Estimated by a model fitted to DFT

We ran ML-predicted r²SCAN+rVV10 on a LiB3O5 (100) (Pna21)/K2PtCl4 (201) (P4/mmm) stack and found that its W_sep is 0.39 J m-2. When a MgCl2 (0001) (P-3m1)/Sc2S3 (001) (Fddd) stack is calculated with ML-predicted r²SCAN+rVV10, the W_sep is 0.24 J m-2. We ran ML-predicted r²SCAN+rVV10 on a Ti3AlN (110) (Pm-3m)/Ta3Al2C (110) (P4132) stack and found that its W_sep is 4.3 J m-2. When P21/c As2S3(010) on P-3m1 SrMg2Sb2(0001) is calculated with ML-predicted r²SCAN+rVV10, the W_sep is 0.54 J m-2. We ran ML-predicted r²SCAN+rVV10 on a Mg (10-10) (P63/mmc)/Hf2Ge (112) (I4/mcm) stack and found that its W_sep is 2.39 J m-2. We ran ML-predicted r²SCAN+rVV10 on R32 Ni3Se2(01-12) on P63/m Nb3S4(10-10) and found that its W_sep is 1.18 J m-2. We ran ML-predicted r²SCAN+rVV10 on P4/mmm BaNb7O9(001) on P63/mmc Ru(0001) and found that its W_sep is 1.79 J m-2. When a Co2FeAl (110) (Fm-3m)/NaCl (100) (Fm-3m) stack is calculated with ML-predicted r²SCAN+rVV10 (remark: this method failed a lab check: work of separation), the W_sep is 0.39 J m-2. We ran ML-predicted r²SCAN+rVV10 on a ScPt (110) (Pm-3m)/NaF (100) (Fm-3m) stack (remark: this method failed a lab check: work of separation) and found that its W_sep is 0.83 J m-2. When the Al3Sc (111)/RuB2 (110) interface is calculated with ML-predicted r²SCAN+rVV10 (remark: this method has passed no lab check, and failed one on pairs that react), the W_sep is 3.29 J m-2. When a WC (10-11) (P-6m2)/Cu3Al (021) (Pmmn) stack is calculated with ML-predicted r²SCAN+rVV10, the W_sep is 3.75 J m-2. We ran ML-predicted r²SCAN+rVV10 on a Pb (111) (Fm-3m)/ZrO2 (111) (Fm-3m) stack (remark: this method failed a lab check: work of separation) and found that its W_sep is 0.59 J m-2. When a ZrB2 (0001) (P6/mmm)/KO (111) (Cmce) stack is calculated with ML-predicted r²SCAN+rVV10 (remark: this method failed a lab check: work of separation), the W_sep is 0.7 J m-2. When a Li (111) (Im-3m)/HfS2 (0001) (P-3m1) stack is calculated with ML-predicted r²SCAN+rVV10 (remark: this method failed a lab check: work of separation), the W_sep is 1.39 J m-2. When a Pd7Se4 (010) (P21212)/InP (110) (F-43m) stack is calculated with ML-predicted r²SCAN+rVV10 (remark: this method failed a lab check: work of separation), the W_sep is 1.49 J m-2. We ran ML-predicted r²SCAN+rVV10 on the Sr (001)/ZnTiO3 (0001) interface (remark: this method failed a lab check: a work of adhesion's change between two substrates) and found that its W_sep is 1.9 J m-2. We ran ML-predicted r²SCAN+rVV10 on a MgAu (111) (Pm-3m)/PdTe2 (0001) (P-3m1) stack and found that its W_sep is 1.28 J m-2. When an Al (110) (Fm-3m)/KN3 (001) (I4/mcm) stack is calculated with ML-predicted r²SCAN+rVV10 (remark: this method failed a lab check: work of separation), the W_sep is 0.32 J m-2. We ran ML-predicted r²SCAN+rVV10 on a Pd (111) (Fm-3m)/Zn (0001) (P63/mmc) stack and found that its W_sep is 3.24 J m-2. We ran ML-predicted r²SCAN+rVV10 on Pnnm InS(100) on Pnma CsPbBr3(010) and found that its W_sep is 0.24 J m-2. When a NbGa3 (112) (I4/mmm)/Pt3Ge (101) (I4/mcm) stack is calculated with ML-predicted r²SCAN+rVV10, the W_sep is 3.24 J m-2. We ran ML-predicted r²SCAN+rVV10 on an YB2 (10-11) (P6/mmm)/W2C (111) (Pbcn) stack and found that its W_sep is 3.74 J m-2. When a BaTe (100) (Fm-3m)/CaO (100) (Fm-3m) stack is calculated with ML-predicted r²SCAN+rVV10, the W_sep is 0.48 J m-2. We ran ML-predicted r²SCAN+rVV10 on Re(0001) on BaO(001) (rock salt structure) (remark: this method failed a lab check: a work of adhesion's change between two substrates) and found that its W_sep is 1.18 J m-2. When P-6m2 WN(10-10) on P63/mmc Ho(10-10) is calculated with ML-predicted r²SCAN+rVV10, the W_sep is 3.49 J m-2. When the Ce (111)/KBr (001) interface is calculated with ML-predicted r²SCAN+rVV10 (remark: this method failed a lab check: a work of adhesion's change between two substrates), the W_sep is 0.43 J m-2. We ran ML-predicted r²SCAN+rVV10 on a Ta2N (0001) (P-31m)/NbRuSb (110) (F-43m) stack (remark: this method failed a lab check: work of separation) and found that its W_sep is 4.18 J m-2. We ran ML-predicted r²SCAN+rVV10 on an AcOBr (001) (P4/nmm)/K2PtCl6 (100) (Fm-3m) stack and found that its W_sep is 0.22 J m-2. We ran ML-predicted r²SCAN+rVV10 on a Ni3Si (110) (Pm-3m)/CuAu (001) (P4/mmm) stack and found that its W_sep is 4.07 J m-2. When P-6m2 TaN(11-20) on Pm-3m HfRu(110) is calculated with ML-predicted r²SCAN+rVV10, the W_sep is 3.81 J m-2. When a La10Si8O3 (10-10) (P6/mmm)/FeSe2 (010) (Pnnm) stack is calculated with ML-predicted r²SCAN+rVV10 (remark: this method failed a lab check: work of separation), the W_sep is 1.88 J m-2. We ran ML-predicted r²SCAN+rVV10 on an AlGaAs2 (001) (P-4m2) [zincblende (100)]/ZnCN2 (100) (I-42d) stack and found that its W_sep is 0.56 J m-2.